Output of a DFT surrogate.

Mn4Cu2Mo3O13 in Fmmm | ML-HSE | estimated bandgap energy 1.41 eV
RaTe3O7 in P21/c | ML-r²SCAN | static dielectric constant κ 19.5